Estimates, from a fitted model

Each compound, then its ML-estimated Young's modulus E [gigapascals]
Fe3Zn, 150
GdSbCl, 67
SrHo2Al2O7, 268
Sr3CaNb2O9, 177
Hf2SnGe, 145
Br2O7, 23.1
Ru2AlB2, 311
Sr2YSeO6, 173
Ga2(CoGe)3, 181
orthorhombic NbV2 (Fmmm), 108
NbC0.882B0.098, 451
C6.1O3.9H8, 15.8
PdNb4Ge, 243
Ti6H10C19Se3, 39.5
HfNbSi2, 271
Nb2Ge0.96Sn0.04Cr, 239
Pr0.38Ca0.62Si6, 124
ScYbSi2O7 (C2/m), 200
Pt0.89Ga1.9Pd0.1, 69
LaHo2NO7, 136
Ag2MoB4, 245
Mn2C, 256
Ta0.7272Nb0.1818B2, 537
CsAsO2N2H4, 25.4